# Estimates from a network trained on simulations for known or invented materials

crystal & space group & theory & avg. mh* [m₀] \\
\hline
Br2K3N6Rb & P4/mbm, no. 127 & ML-r2SCAN+rVV10, without spin-orbit coupling, averaged at 300 K, over all directions & 3 \\